Calculated results with some random noise added

approximate r2SCAN run on cubic Y3Al5O12 (YAG) (space group Ia-3d), interstitial germanium (Ge_i) diffusion, garnet, charge state +4 (remark: r2SCAN's barrier changed by -0.59 eV from the smaller supercell to the larger, so it may not be converged in the cell's size; In r2SCAN a form with the displaced host atom further from the guest, or the host further rearranged, lies up to 0.6 eV below the lowest compact form) finished: migration barrier (in all three dimensions) = 1.73 eV
approximate r2SCAN run on hexagonal SiC (silicon carbide) (space group P63mc), interstitial chromium (Cr_i) diffusion, 4H, charge state 0 (remark: At the highest saddle the closed shell isn't the lowest electronic state; If the spin changes on the way, to 2 unpaired electrons, the barrier in r2SCAN in the smaller cell could be as low as 3.01 eV; If the spin changes on the way, to 4 unpaired electrons, the barrier in r2SCAN could be as low as 2.60 eV; If the spin changes on the way, to 4 unpaired electrons, the barrier in HSE06 could be as low as 2.50 eV) finished: migration barrier (within the (0 0 1) plane) = 3.41 eV